At the ML-HSE06 with spin–orbit coupling level, the junction between GaAs₁₋ₓSbₓ (x = 0.625) and Si₀.₅Ge₀.₃₇₅Sn₀.₁₂₅, (001) orientation, at the in-plane lattice constant of Si₀.₂₅Ge₀.₇₅ (remark: this method failed a lab check) shows a conduction band offset ΔEc (positive if lower in GaAs₀.₃₇₅Sb₀.₆₂₅) of -0.25 eV. According to ML-HSE06 with spin–orbit coupling, Al0.25Ga0.75Sb/In0.1875Al0.8125Sb on GaSb(001) (remark: this method failed a lab check) has a conduction band offset ΔEc (positive if lower in Al₀.₂₅Ga₀.₇₅Sb) of 0.23 eV. According to ML-HSE06 with spin–orbit coupling, the junction between InₓAl₁₋ₓP (x = 0.5625) and Si₁₋ₓGeₓ (x = 0.5), (001) orientation, at the in-plane lattice constant of Ge (remark: this method failed a lab check) has a conduction band offset ΔEc (positive if lower in In₀.₅₆₂₅Al₀.₄₃₇₅P) of -0.40 eV. At the ML-HSE06 with spin–orbit coupling level, the junction between InP and AlₓGa₁₋ₓAs (x = 0.1875), (001) orientation, at the in-plane lattice constant of InP (remark: this method failed a lab check) shows a conduction band offset ΔEc (positive if lower in InP) of 0.06 eV.